Machine-learning estimates, not calculations

ML-predicted r²SCAN+rVV10 predicts that a MoGe2(001) [Pnma]/PrMg2(111) [Fd-3m] stack has a work of separation W_sep of 2.74 J/m².
ML-predicted r²SCAN+rVV10 predicts that an IrO2(100) [P42/mnm]/Bi2Al4O9(010) [Pbam] stack (remark: this method failed a lab check: work of separation) has a work of separation W_sep of 1.04 J/m².
ML-predicted r²SCAN+rVV10 predicts that a FeB(210) [Pnma]/SiS2(010) [Ibam] stack (remark: this method failed a lab check: work of separation) has a work of separation W_sep of 0.48 J/m².
ML-predicted r²SCAN+rVV10 predicts that a NbRu(101) [P4/mmm]/K3Bi(10-10) [P63/mmc] stack (remark: this method failed a lab check: work of separation) has a work of separation W_sep of 1 J/m².
ML-predicted r²SCAN+rVV10 gives Cmcm ScGe(010) on Fm-3m PbS(111) (remark: this method failed a lab check: work of separation) a work of separation W_sep of 1.19 J/m².
ML-predicted r²SCAN+rVV10 predicts that R-3m MoB2(10-14) on Pnnm InS(100) (remark: this method failed a lab check: work of separation) has a work of separation W_sep of 1.16 J/m².
ML-predicted r²SCAN+rVV10 gives a Ta6S(100) [C2/c]/Ti2C(110) [Fd-3m] stack a work of separation W_sep of 3.8 J/m².
ML-predicted r²SCAN+rVV10 gives a TiSb2(110) [I4/mcm]/HfIr3(100) [Pm-3m] stack a work of separation W_sep of 3.65 J/m².
ML-predicted r²SCAN+rVV10 gives a TaN(10-10) [P-6m2]/FeP2(101) [Pnnm] stack (remark: this method failed a lab check: work of separation) a work of separation W_sep of 1.85 J/m².
ML-predicted r²SCAN+rVV10 predicts that F-43m CdTe(110) on C2/c ZrMo2O8(001) has a work of separation W_sep of 0.32 J/m².
ML-predicted r²SCAN+rVV10 gives Fd-3m MgCu2(111) on P-6m2 NbN(10-12) a work of separation W_sep of 3.25 J/m².
ML-predicted r²SCAN+rVV10 gives a Pt(111) [Fm-3m]/ZrB12(111) [Fm-3m] stack a work of separation W_sep of 4.88 J/m².